Surrogate-model predictions

formula & functional & remark & work of separation [J/m²] \\
\hline
CuAl$_{2}$(110) (I4/mcm)/LiTl(100) (Pm$\bar{3}$m) interface & surrogate r2SCAN+rVV10 & - & 1.6 \\
P63/mmc Ti2GaN(0001) on Fm-3m Ar(110) & surrogate r2SCAN+rVV10 & this method failed a lab check: work of separation & 0.2 \\
TiW(110) (Fd$\bar{3}$m) [bcc (110)]/Nd$_{2}$O$_{2}$Te(103) (I4/mmm) interface & surrogate r2SCAN+rVV10 & this method failed a lab check: work of separation & 1.8 \\
Cu$_{3}$TaTe$_{4}$(110) (P$\bar{4}$3m)/BaTiO$_{3}$(100) (P4mm) interface & surrogate r2SCAN+rVV10 & - & 0.5 \\
LiGa(111) (Fd$\bar{3}$m)/Si$_{3}$N$_{4}$(10$\bar{1}$0) (P6$_{3}$/m) interface & surrogate r2SCAN+rVV10 & this method failed a lab check: work of separation & 2.3 \\
Au(111) (Fm$\bar{3}$m)/Pd$_{3}$B(001) (Pnma) interface & surrogate r2SCAN+rVV10 & - & 2.5 \\
Pm-3m HfIr3(110) on Fm-3m Cu(111) & surrogate r2SCAN+rVV10 & - & 3.9 \\
Fe$_{2}$B(001) (I4/mcm)/ZrO$_{2}$(100) (Pca2$_{1}$) interface & surrogate r2SCAN+rVV10 & this method failed a lab check: work of separation & 2.2 \\
P4/mbm Hf3Si2(110) on Fm-3m HfO2(110) & surrogate r2SCAN+rVV10 & this method failed a lab check: work of separation & 2.6 \\
Pm-3m Ba3SnO(100) on Pm-3m LaSn3(100) & surrogate r2SCAN+rVV10 & - & 1.4 \\
MoTe$_{2}$(001) (P2$_{1}$/m)/HfO$_{2}$(100) (P4$_{2}$/nmc) interface & surrogate r2SCAN+rVV10 & this method failed a lab check: work of separation & 0.4 \\
Ti(10$\bar{1}$0) (P6$_{3}$/mmc)/TbZn(110) (Pm$\bar{3}$m) interface & surrogate r2SCAN+rVV10 & - & 3.1 \\
I23 Bi12SiO20(110) on Pca21 ZrO2(110) & surrogate r2SCAN+rVV10 & - & 1.7 \\
Fm-3m Pd(111) on R-3m GeSb2Te4(0001) & surrogate r2SCAN+rVV10 & this method failed a lab check: work of separation & 1.8 \\
ThTe(111) (Pm$\bar{3}$m)/FeCo(110) (Pm$\bar{3}$m) interface & surrogate r2SCAN+rVV10 & - & 3 \\
TiB(210) (Pnma)/NbTe$_{4}$(111) (P4/mcc) interface & surrogate r2SCAN+rVV10 & - & 2.1 \\